compound & method & remark & work of separation [J/m²] \\
\hline
CaMg$_{2}$Bi$_{2}$(0001) [P$\bar{3}$m1] with a TmOI(001) [P4/nmm] overlayer & ML-r2SCAN+rVV10 & this method failed a lab check & 0.23 \\